Surrogate-model predictions

surrogate r²SCAN+rVV10 predicts that a Cu(001) coating on B-terminated NbB<sub>2</sub>(0001) (aluminium diboride structure) (remark: this method has passed no lab check, and failed one on pairs that react) has a work of separation of 3.47 J/m².

surrogate r²SCAN+rVV10 predicts that monoclinic Ir<sub>4</sub>Si<sub>5</sub>(001) on top of tetragonal Sr<sub>2</sub>Nb<sub>5</sub>O<sub>9</sub>(001) has a work of separation of 1.38 J/m².

surrogate r²SCAN+rVV10 predicts that fcc Cu(110) on top of tetragonal Nb<sub>3</sub>Si<sub>2</sub>(100) has a work of separation of 3.75 J/m².

surrogate r²SCAN+rVV10 gives a MgPd (100)/Tl2PtCl6 (100) junction (remark: this method failed a lab check: work of separation) a work of separation of 1.48 J/m².

surrogate r²SCAN+rVV10 predicts that Fm-3m Ca(110) on Pm-3m Ba3SnO(110) has a work of separation of 0.8 J/m².

surrogate r²SCAN+rVV10 predicts that hexagonal VB<sub>2</sub>(10-12) on top of hexagonal LaGa<sub>2</sub>(10-12) has a work of separation of 2.73 J/m².

surrogate r²SCAN+rVV10 predicts that hexagonal FeSn(0001) on top of hexagonal VP(10-10) has a work of separation of 3.07 J/m².

surrogate r²SCAN+rVV10 gives P63/mmc Ti3SiC2(0001) on P-3m1 HfTe2(0001) a work of separation of 1.93 J/m².

surrogate r²SCAN+rVV10 gives monoclinic MnPS<sub>3</sub>(001) on top of hexagonal ScAl<sub>3</sub>C<sub>3</sub>(0001) a work of separation of 1.16 J/m².

surrogate r²SCAN+rVV10 predicts that cubic Li<sub>2</sub>Te(111) on top of rhombohedral Al<sub>2</sub>O<sub>3</sub>(0001) has a work of separation of 1.79 J/m².

surrogate r²SCAN+rVV10 predicts that tetragonal CuAu(001) on top of hexagonal BaAg<sub>5</sub>(11-21) has a work of separation of 2.35 J/m².

surrogate r²SCAN+rVV10 gives tetragonal TaP(101) on top of cubic La(100) a work of separation of 3.38 J/m².

surrogate r²SCAN+rVV10 predicts that tetragonal ZrS(001) on top of α-Ti<sub>3</sub>AlC<sub>2</sub>(0001) has a work of separation of 3.01 J/m².

surrogate r²SCAN+rVV10 predicts that fcc Pd(100) on top of tetragonal Rb<sub>2</sub>CaH<sub>4</sub>(001) (remark: this method failed a lab check: work of separation) has a work of separation of 1.28 J/m².

surrogate r²SCAN+rVV10 gives pyroxene-type BiGaO<sub>3</sub>(001) on top of orthorhombic Bi<sub>2</sub>SiO<sub>5</sub>(100) a work of separation of 1.71 J/m².

surrogate r²SCAN+rVV10 predicts that cubic Pd<sub>13</sub>Te<sub>3</sub>(100) on top of half-Heusler TmNiSb(100) (remark: this method failed a lab check: work of separation) has a work of separation of 2.8 J/m².

surrogate r²SCAN+rVV10 predicts that fcc Al(111) on top of cubic LuRh<sub>2</sub>(111) has a work of separation of 4.32 J/m².

surrogate r²SCAN+rVV10 predicts that trigonal Ta<sub>2</sub>C(0001) on top of hexagonal WC(10-11) has a work of separation of 5.69 J/m².

surrogate r²SCAN+rVV10 predicts that cubic FeCo(110) on top of hcp Os(10-11) has a work of separation of 5.38 J/m².

surrogate r²SCAN+rVV10 predicts that anti-ThCr2Si2-type Gd<sub>2</sub>BiO<sub>2</sub>(001) on top of stannite Cu<sub>2</sub>CdGeTe<sub>4</sub>(103) (remark: this method failed a lab check: work of separation) has a work of separation of 2.21 J/m².

surrogate r²SCAN+rVV10 predicts that cubic RuAl(110) on top of hexagonal YB<sub>2</sub>(10-11) has a work of separation of 3.37 J/m².

surrogate r²SCAN+rVV10 gives Cmcm VB(001) on P4/mmm MnPt(101) a work of separation of 4.2 J/m².

surrogate r²SCAN+rVV10 gives Fm-3m Rb2PtCl6(100) on Immm Na2PtO2(010) a work of separation of 0.78 J/m².

surrogate r²SCAN+rVV10 predicts that trigonal TiSe<sub>2</sub>(0001) on top of cubic CoSi(100) has a work of separation of 1.08 J/m².

surrogate r²SCAN+rVV10 predicts that P6/mmm HfB2(11-20) on Fd-3m YPt2(100) has a work of separation of 3.98 J/m².

surrogate r²SCAN+rVV10 gives marcasite-type CuSe<sub>2</sub>(101) on top of antifluorite Mg<sub>2</sub>Si(110) (remark: this method failed a lab check: work of separation) a work of separation of 1.35 J/m².

surrogate r²SCAN+rVV10 predicts that Fd-3m LaNi2(100) on Ibam Ba2ZnBi2(010) (remark: this method failed a lab check: work of separation) has a work of separation of 1.39 J/m².

surrogate r²SCAN+rVV10 gives Im-3m K(110) on Pm-3m Na3OCl(110) (remark: this method failed a lab check: work of separation) a work of separation of 0.36 J/m².

surrogate r²SCAN+rVV10 gives D0a TaNi<sub>3</sub>(010) on top of rhombohedral RbErS<sub>2</sub>(10-14) (remark: this method failed a lab check: work of separation) a work of separation of 1.86 J/m².

surrogate r²SCAN+rVV10 gives cubic AgCl(110) on top of cubic Ge(111) a work of separation of 1.14 J/m².

surrogate r²SCAN+rVV10 gives trigonal Ag<sub>2</sub>F(01-11) on top of cubic Ti<sub>2</sub>C(100) a work of separation of 2.75 J/m².

surrogate r²SCAN+rVV10 predicts that orthorhombic Ti<sub>6</sub>Ge<sub>5</sub>(010) on top of trigonal CaZn<sub>2</sub>P<sub>2</sub>(10-11) (remark: this method failed a lab check: work of separation) has a work of separation of 1.16 J/m².